Estimates, from a fitted model

# ML-estimated atomic volume Ω [Å³]; ML-estimated nanoindentation hardness [gigapascals]; ML-estimated thermal conductivity κ [W/m·K]; ML-estimated enthalpy of formation [eV/atom]; ML-estimated bulk modulus [GPa]
CsSn0.88Ge0.12Br3: 38, 0.59, 0.461, -1.35, 17.1
Br2CrCs2O12S: 17.6, 1.63, 0.96, -1.00, 18.9
SrSnAu2S4: 24, 1.63, 0.72, -0.79, 29.8
HoSrPO: 21, 6.4, 2.86, -2.56, 85
GdSi2Ru: 17.5, 6.9, 11.6, -0.82, 129
TiBa2Se2ClO7F: 16.9, 2.60, 1.10, -2.41, 47.0
Mo4V2Si5: 13.7, 12.3, 9.5, -0.51, 218
CaCu2Ga2O6 (space group P21/c): 12.6, 5.8, 3.76, -1.93, 96
Na10EuGe12: 26, 2.09, 1.18, -0.25, 26.6
LiGe2Rh3O8F2: 10.9, 9.1, 4.26, -1.62, 132
NaZr2N3: 13.0, 10.7, 8.7, -1.58, 135
SiSbPd: 19.1, 6.0, 10.4, -0.35, 98
Cs2CrH2Br5O: 28, 1.02, 0.51, -1.44, 13.2
KHf2P3S12: 25, 2.09, 1.52, -0.96, 19.4
Li5SnP3: 17.3, 4.41, 3.87, -0.66, 39.8
Ce2ZnH2Cl2Br3: 24, 1.79, 1.25, -1.77, 30.7
Cd2H3BrO3: 13.1, 1.42, 2.14, -1.16, 37.9
Gd2Sn6Ge4Pt (space group R-3m, No. 166): 23, 2.81, 10.0, -0.47, 73
DySb6Au6 (space group P6/mmm): 23, 2.57, 10.2, -0.26, 84
Pr5Cu6In11: 22, 2.93, 20.8, -0.45, 72
MnGaIr (space group P63/mmc): 14.3, 4.94, 11.5, -0.41, 156
NdSn2Au2: 23, 2.23, 22.1, -0.61, 85
WSeBr4: 30, 1.01, 1.05, -0.52, 12.1
Ho2CuSi2W2O14 (space group P-1, No. 2): 12.1, 8.1, 2.73, -2.80, 122